Crystal & Space group & Theory & Electron effective mass [mₑ] \\
\hline
ZnHgSeCl & Pbam, no. 55 & ML-r2SCAN & 0.4 \\
FrPtIO$_{6}$ & P312, no. 149 & ML-r2SCAN & 2.0 \\
Li$_{5}$Hf$_{2}$F$_{13}$ & Cmc2$_{1}$, no. 36 & ML-r2SCAN & 8 \\
BaSn$_{2}$O$_{3}$ & Pca2$_{1}$, no. 29 & ML-r2SCAN+rVV10 & 0.7 \\
Ba$_{2}$Sc$_{5}$F$_{19}$ & Imm2, no. 44 & ML-r2SCAN+rVV10 & 8 \\
Ba$_{2}$CdO$_{3}$ & Immm, no. 71 & ML-r2SCAN & 0.4 \\
RbLiZrBr$_{6}$ & P-31c, no. 163 & ML-r2SCAN+rVV10 & 10 \\
Ba$_{2}$CaTi$_{3}$O$_{9}$ & P2$_{1}$, no. 4 & ML-r2SCAN+rVV10 & 1.0 \\
ordered Mg$_{0.8}$Cd$_{0.2}$S & P-6m2, no. 187 & ML-r2SCAN & 0.3 \\
K$_{2}$Sn(SO$_{4}$)$_{2}$ & R-3m, no. 166 & ML-r2SCAN & 1.3 \\
HoClF2 & Pnma & ML-r2SCAN+rVV10 & 1.6 \\
C$_{7}$NBrF$_{4}$ & Pna2$_{1}$, no. 33 & ML-r2SCAN+rVV10 & 4 \\